Y4GaTiZn4 (I4/m); ML-PBEsol; compression modulus 74 GPa
melt-quenched amorphous 33.3In2O3–37.3SnO2–29.3ZrO2 (mol%); ML-r²SCAN+rVV10 (remark: a learned potential made the glass); formation energy -2.2 eV atom⁻¹
CdMg2Te3 (No. 36), (110)-oriented surface; ML-r²SCAN+rVV10; ionization potential 6.1 eV
AlAuZr (No. 71); ML-r²SCAN; formation enthalpy -0.7 eV atom⁻¹
MnCo2As (I-4m2); ML-HSE06; predicted VBM–CBM gap 0.0 eV
ZrZn2O4 (No. 95), (001)-oriented surface, from the bulk band edges; ML-HSE06; ionization potential 7.2 eV
MoNi9As2 (P4/mmm); ML-r²SCAN; ωp 2.9 eV
3C-Ag(110)/tetragonal AgAuF4(100); ML-r²SCAN+rVV10 with HSE06 band edges (remark: this method failed a lab check); electron barrier height 1.0 eV
cubic BaSe(100) on a tetragonal K2HgO2(110) substrate, coincidence cell 2; ML-r²SCAN+rVV10 (remark: this method failed a lab check); work of interfacial separation 0.4 J/m2
ScGaP2 (No. 122), P(i) defect; ML-r²SCAN with HSE06 band edges (remark: further charges may be stable); acceptor ionization energy (0/−) 1.1 eV
NbAu3Te4 (No. 215), Mo(Nb) defect, at the allowed chemical potentials that minimize its formation energy; ML-r²SCAN+rVV10 with HSE06 band edges (remark: further charges may be stable); formation energy with the Fermi level at midgap 1.4 eV
amorphous Si51Y43Ta6 oxynitride with 20% N; ML-r²SCAN (remark: a learned potential made the glass); formation energy -2.9 eV atom⁻¹
Pt5LaGe2 (No. 71), (015)-oriented surface; ML-r²SCAN; E_vac − EF 4.4 eV
TiIn2O5 (No. 189); ML-r²SCAN; mean κ_lat at 300 K with no phonon–isotope scattering (r2SCAN phonon BTE) 6 W/m-K
V6Si7As5 (No. 35); ML-r²SCAN; formation enthalpy -0.4 eV atom⁻¹
crystalline TcN deposited on Al2O3; ML-r²SCAN (remark: a learned potential made the glass); unrelaxed work of separation 1.6 J/m2
melt-quenched amorphous Si0.62Y0.27Ta0.11O1.326N0.396; ML-r²SCAN (remark: a learned potential made the glass); formation energy -2.7 eV atom⁻¹
Ca3Au7Ga4 (C2/m), neutral Au vacancy, Au-rich; ML-r²SCAN; formation enthalpy 0.9 eV
SrPr2Ga2O7 (Ama2), (115) surface; ML-r²SCAN; surface energy per unit area 1.3 J/m2
Ba3AlP3 (Pnma), Sm on Ba's site; ML-r²SCAN with HSE06 band edges (remark: further charges may be stable; 4f levels left out); (+/0) donor level above the valence band 1.3 eV
CrNaFr2H6 (No. 225); ML-HSE06; predicted VBM–CBM gap 4.5 eV
triclinic HfZrO4(001) [baddeleyite (001)]/cubic CdSe(110) heterojunction; ML-r²SCAN+rVV10 with HSE06 band edges; valence-band edge of HfZrO4 above that of CdSe -2.1 eV
In2AsP(110) contacted by Sc3Si5; ML-r²SCAN; interfacial energy 0.1 J/m2
CuPd(110) on AlN(10−10) (wurtzite structure); ML-r²SCAN+rVV10 (remark: this method failed a lab check); work of separation (WoS) 2.4 J/m2